Sn2S3(001)/TlBiS2(0001) junction by ML-r2SCAN+rVV10 with HSE06 band edges -> valence-band edge of Sn2S3 above that of TlBiS2 -1.01 eV
Al2Ba3O16P4 in P-1, triclinic by ML-r2SCAN+U (remark: without LO-TO splitting) -> maximum zone-center phonon frequency (no LO-TO splitting) 1175 cm-1
YZn on top of Ga2AsSb(110) by ML-r2SCAN with HSE06 band edges (remark: this method failed a lab check) -> electron Schottky barrier 0.01 eV
Ta2AlC on AlGaAs2(001) by ML-r2SCAN with HSE06 band edges (remark: this method failed a lab check) -> electron Schottky barrier 0.68 eV
GaSb/AlxGa1−xSb (x = 0.4375), coherently strained to (001)-oriented AlAs0.55Sb0.45 by ML-HSE06 with spin–orbit coupling (remark: this method failed a lab check) -> valence-band edge of GaSb above that of Al0.4375Ga0.5625Sb 0.20 eV
As4HfNi4V2 in Pm, monoclinic by ML-r²SCAN -> ħω_p 1.08 eV
BeAl2O4(101) covered by Ta(110) by ML-r2SCAN+rVV10 (remark: this method failed a lab check) -> work of separation (WoS) 2.04 J m-2
AgAu5Fe12W3Zn3 in F-43m, cubic by ML-r²SCAN -> shear modulus 50 GPa
bilayer LiCTeO3F3 by ML-r2SCAN+rVV10 (remark: this method failed a lab check) -> interlayer separation energy 0.255 J m-2
Sr10As4Au2S19 in I-43m by ML-HSE -> predicted energy band gap 2.63 eV
NbB2 on top of SiGe(110) by ML-r2SCAN with HSE06 band edges (remark: this method failed a lab check) -> electron Schottky barrier 0.63 eV
Ca2H6NiO6 in P21/c, monoclinic by ML-HSE -> high-frequency dielectric constant 2.91
amorphous La63Al27Hf10 oxide by ML-r2SCAN+rVV10 (remark: a learned potential made the glass) -> energy of formation -3.62 eV atom⁻¹
CaMnPZn in P4/nmm, tetragonal by ML-r2SCAN+rVV10 -> ΔHf -0.67 eV atom⁻¹
amorphous Ta2O5-Al2O3-Sc2O3 (molar ratio 64:22:14) by ML-r2SCAN+rVV10 (remark: a learned potential made the glass) -> Young's modulus 103 GPa
LaxBi1−xScO3 (x = 0.5)/CaZrO3, coherently strained to (001)-oriented NdGaO3 by an ML model of a dielectric-dependent hybrid with spin–orbit coupling (remark: this method failed a lab check) -> conduction-band edge of CaZrO3 above that of La0.5Bi0.5ScO3 1.16 eV
YNi2CuGa4 in R-3m, (01-15) surface by ML-r²SCAN -> surface energy γ 1.26 J m-2
crystalline Hf3NbN4/a-HfO2, with 4.5 interfacial O atoms per nm² by ML-r²SCAN (remark: a learned potential made the glass; this method failed a lab check) -> eWF 4.17 eV
In0.1875Ga0.8125As0.5625P0.4375/In0.0625Al0.3125Ga0.625As0.875P0.125, coherently strained to (001)-oriented GaAs by ML-HSE06 with spin–orbit coupling (remark: this method failed a lab check) -> conduction-band edge of In0.0625Al0.3125Ga0.625As0.875P0.125 above that of In0.1875Ga0.8125As0.5625P0.4375 0.20 eV
RbMg14Cu11Se24 in P63/mcm by ML-r²SCAN -> shear modulus 22.2 GPa
crystalline Mn on amorphous SiO2 by ML-r²SCAN (remark: a learned potential made the glass) -> work of adhesion Wad for rigid separation 1.62 J m-2
amorphous Bi2O3-TiO2-La2O3 (molar ratio 41.7:42.5:15.7) by ML-r2SCAN+rVV10 (remark: a learned potential made the glass) -> Young's modulus 61 GPa
LaB6 on top of AlGaSb2(110) by ML-r²SCAN -> interfacial energy per unit area (γ_int) 1.19 J m-2
amorphous Al2O3-SrO-ZrO2 (molar ratio 62.6:22.8:14.6) by ML-r2SCAN with HSE06's shift (remark: a learned potential made the glass; this method failed a lab check) -> predicted band gap energy by the Tauc method 5.68 eV